Estimates, from a fitted model

Table. ML-estimated band gap [eV].
K2NiS2, 1.72
Nb6VP0.6Sb2.4O25, 3.17
LiHoSe2, 2.77
Fe0.3Sr0.7Te, 1.22
Ca2Pb0.7Sn0.3, 0.44
Cu0.55Al0.9Se2.45, 1.42
SnSbTe3, 0.40
Na3SBr, 3.46
AlN0.9As0.1, 4.71
Ga2Se0.16Te2.84, 1.13
Li2HgSiSe4, 2.16
InBiSeO6, 3.37
Zn2AsClO4, 4.46
Bi1.85Sb0.15S3, 1.26
In0.63Ga1.37O3 (space group C2/m), 4.04
Ag6FPS5, 2.02
Ga5CuTe8, 1.06
Ba3SmGaS6, 2.91
CsTi2F7, 5.28
LaBaAsTe, 1.26
LiBrO3, 5.66
Ni2CuTeO6 (space group I4/m), 2.25
Nd3InCo3S3O6, 1.57
Y2NiMnS6, 0.85
Zr0.96Sn0.04Se2, 1.08
Zn4Cd0.5Hg0.5GaAlTe8, 1.70
Tl3SbO3, 2.12
BaKCuSe3, 1.07
Cs2LiScI6, 3.16
SrSi0.2Ru0.8O3, 0.49
YbAgGeS4 (space group Fdd2), 2.13
KCoAsSe4 (space group R-3), 1.28